Surrogate-model predictions

1. monoclinic hafnium(IV) oxide [P2$_{1}$/c, #14], manganese-nitrogen pair (Mn$_\text{Hf}$–N$_\text{O}$): estimated hybrid DFT (HSE06) (remark: shallow levels aren't counted) transition level above valence band (+3/+2) 1.26 eV
2. alpha-aluminum(III) oxide, boron-hafnium pair (B$_\text{Al}$–Hf$_\text{Al}$): surrogate hybrid DFT (HSE06) (remark: shallow levels aren't counted) transition level above valence band (-2/-3) 7.55 eV